Every entry in this file is a machine-learned estimate of what the listed functional would return, not a calculated or measured result. Some random noise has been added.

The predicted complex binding energy (neutral defects, energy cost of separating the pair) for interstitial Ru next to interstitial Sc in diamond cubic Si (Fd-3m), using estimated hybrid DFT (HSE06), is 1.5 eV.
The pair binding energy (energy released on pairing) for neutral pair from neutral constituents obtained with estimated hybrid DFT (HSE06) for a pair made of a silver interstitial and a bromine substitutional (Agᵢ–Br_Si) in Si is 1.4 eV.
Applied to Mg on Si's site next to Pd on Si's site in zinc-blende SiGe (F-43m, an ordered alloy), estimated hybrid DFT (HSE06) gives the complex binding energy for neutral defects (energy released on pairing) as 0.5 eV.
Our estimated hybrid DFT (HSE06) estimate of the binding energy Eb (neutral defects, positive = bound) for Pt at a substitutional site next to Zr in an interstitial position in Ge is about 1.9 eV.
What does estimated hybrid DFT (HSE06) give for the binding energy (positive if they attract) (between neutral defects) of a Fe interstitial neighboring a Br dopant on a Ge site (Feᵢ–Br_Ge) in zinc blende SiGe (F-43m, an ordered alloy)? 2.1 eV.
The short answer is that the estimated hybrid DFT (HSE06) binding energy E_b for neutral defects (positive = bound) for Ba incorporated on the Si sublattice paired with Re incorporated on the Si sublattice in zinc blende SiGe (atomically ordered alloy) is 0.49 eV.
Here the Eb (neutral pair from neutral constituents, positive = bound) for a gold interstitial defect paired with tellurium on a lattice site in diamond cubic Si is given by estimated hybrid DFT (HSE06) as 0.8 eV.
The estimated hybrid DFT (HSE06) number for the association energy for neutral defects (positive = bound) of interstitial Al next to interstitial Nb in diamond-cubic Ge (Fd-3m) is 1.5 eV.
Estimated hybrid DFT (HSE06) pair binding energy for neutral pair from neutral constituents (positive means attraction) for the germanium–titanium complex (GeSi–TiSi) in silicon: about 0.35 eV.
Within the estimated hybrid DFT (HSE06) approximation, the binding energy of the complex (neutral defects, positive if bound) for the Au$_\text{Ge}$–F$_\text{Ge}$ center in diamond-cubic germanium (Fd$\bar{3}$m) takes the value 1.6 eV.
The value we adopt for the estimated hybrid DFT (HSE06) binding energy E_b (positive if bound) for neutral pair from neutral constituents of a Ba_Si-V_Si pair in zinc-blende SiGe (F-43m, an ordered alloy) is 2.8 eV.
Our estimated hybrid DFT (HSE06) estimate of the binding energy (energy cost of separating the pair) for neutral defects for Ba on Ge's site next to interstitial Mo in diamond-cubic Ge (Fd-3m) is 2.41 eV.
We consider a substitutional gallium impurity at the silicon site complexed with a substitutional fluorine impurity at the germanium site in zinc-blende SiGe (an ordered alloy), for which the estimated hybrid DFT (HSE06) binding energy (positive if they attract) (between neutral defects) is about 1.7 eV.
Applied to an interstitial vanadium atom next to an interstitial vanadium atom in zincblende SiGe (an ordered alloy), estimated hybrid DFT (HSE06) gives the association energy (neutral pair from neutral constituents, > 0 is attractive) as about 1.29 eV.
